Estimates for ideal, clean interfaces

Task: estimate the ML-estimated r²SCAN+rVV10 result for R-3m Sr2NBr(10-14) on F-43m CuI(110).
Answer: separation work 0.8 J m-2

Task: estimate the ML-estimated r²SCAN+rVV10 result for NbAs (001) on top of BaPbO3 (121) (remark: this method failed a lab check: work of separation).
Answer: separation work 4.71 J m-2

Q: What does ML-estimated r²SCAN+rVV10 give for trigonal SiO2 (01-11) on top of Pb2O3 (100)?
A: The separation work is 0.82 J m-2.

Task: estimate the ML-estimated r²SCAN+rVV10 result for SrHg (111) on top of ZrW2 (111).
Answer: separation work 2.95 J m-2

Task: estimate the ML-estimated r²SCAN+rVV10 result for AlP (110) on top of YScO3 (100).
Answer: separation work 1.99 J m-2

Q: What does ML-estimated r²SCAN+rVV10 give for Ni3Si (110) on top of Nb5Se4 (110)?
A: The separation work is 2.61 J m-2.

Task: estimate the ML-estimated r²SCAN+rVV10 result for R-3c GaF3(01-12) on P4/nmm LiOH(001).
Answer: separation work 0.3 J m-2

Task: estimate the ML-estimated r²SCAN+rVV10 result for Im-3m V(100) on P-3m1 CaO2H2(0001) (remark: this method failed a lab check: work of separation).
Answer: separation work 2.89 J m-2

Task: estimate the ML-estimated r²SCAN+rVV10 result for RbErO2 (0001) on top of ZnV2O6 (10-1).
Answer: separation work 0.47 J m-2

Task: estimate the ML-estimated r²SCAN+rVV10 result for Nb3Au (100) on top of ZrSi2 (021).
Answer: separation work 3.49 J m-2

Task: estimate the ML-estimated r²SCAN+rVV10 result for Fd-3m LaRu2(100) on C2/m NbTe2(20-1).
Answer: separation work 1.7 J m-2

Q: What does ML-estimated r²SCAN+rVV10 give for R3c Ag3AsS3(11-20) on I4/mmm Ba2HfS4(110)?
A: The separation work is 0.81 J m-2.

Q: What does ML-estimated r²SCAN+rVV10 give for I4/mcm Co2B(101) on F-43m CdS(110) (remark: this method failed a lab check: work of separation)?
A: The separation work is 1.43 J m-2.

Q: What does ML-estimated r²SCAN+rVV10 give for Er (10-10) on top of CaGeN2 (110) (remark: this method failed a lab check: work of separation)?
A: The separation work is 2.78 J m-2.

Task: estimate the ML-estimated r²SCAN+rVV10 result for Fddd TiSi2(111) on R-3m CuRhO2(10-11) (remark: this method failed a lab check: work of separation).
Answer: separation work 3.15 J m-2

Task: estimate the ML-estimated r²SCAN+rVV10 result for P-3m1 PtSe2(0001) on P42/mnm CoGa3(100).
Answer: separation work 0.97 J m-2

Task: estimate the ML-estimated r²SCAN+rVV10 result for MgGeN2 (010) on top of YTaO4 (001).
Answer: separation work 2.47 J m-2

Q: What does ML-estimated r²SCAN+rVV10 give for Ti5Al2C3 (0001) on top of SnF3 (111) (remark: this method failed a lab check: work of separation)?
A: The separation work is 3.92 J m-2.

Task: estimate the ML-estimated r²SCAN+rVV10 result for Hf(0001) on PdSi(011) (MnP structure) (remark: this method has passed no lab check, and failed one on pairs that react).
Answer: ideal work of separation (W_sep) 3.72 J m-2

Task: estimate the ML-estimated r²SCAN+rVV10 result for Pm-3m CuAu3(100) on I4/mcm TiSb2(110).
Answer: separation work 2.46 J m-2

Task: estimate the ML-estimated r²SCAN+rVV10 result for Ni3Sn4 (100) on top of NbGa3 (112).
Answer: separation work 2.82 J m-2

Q: What does ML-estimated r²SCAN+rVV10 give for I41md TaAs(101) on Fm-3m ZrO2(111) (remark: this method failed a lab check: work of separation)?
A: The separation work is 1.32 J m-2.

Q: What does ML-estimated r²SCAN+rVV10 give for TiAl3 (101) on top of Pd2Si (10-10)?
A: The separation work is 3.61 J m-2.

Q: What does ML-estimated r²SCAN+rVV10 give for BaPd (111) on top of fcc Co (111)?
A: The separation work is 2.08 J m-2.

Task: estimate the ML-estimated r²SCAN+rVV10 result for fcc Co (110) on top of TbPO4 (100) (remark: this method failed a lab check: work of separation).
Answer: separation work 1.06 J m-2

Q: What does ML-estimated r²SCAN+rVV10 give for B13C2 (0001) on top of YPd3 (111)?
A: The separation work is 3.77 J m-2.

Q: What does ML-estimated r²SCAN+rVV10 give for SiTe2 (01-11) on top of BP (110) (remark: this method failed a lab check: work of separation)?
A: The separation work is 0.88 J m-2.

Q: What does ML-estimated r²SCAN+rVV10 give for Pnma PdSi(011) on P63/m Nb3Se4(11-20)?
A: The separation work is 1 J m-2.

Task: estimate the ML-estimated r²SCAN+rVV10 result for NiF2 (100) on top of CdZnTe2 (001) [zincblende (100)].
Answer: separation work 0.33 J m-2

Task: estimate the ML-estimated r²SCAN+rVV10 result for ZrSiO4 (101) covered by Sb (0001) (remark: this method failed a lab check: a work of adhesion's change between two substrates).
Answer: ideal work of separation (W_sep) 0.42 J m-2

Task: estimate the ML-estimated r²SCAN+rVV10 result for BaAgSb (10-10) on top of KZnF3 (100).
Answer: separation work 0.8 J m-2

Task: estimate the ML-estimated r²SCAN+rVV10 result for P-6m2 MoC(10-11) on R-3c Zr3O(0001).
Answer: separation work 4.58 J m-2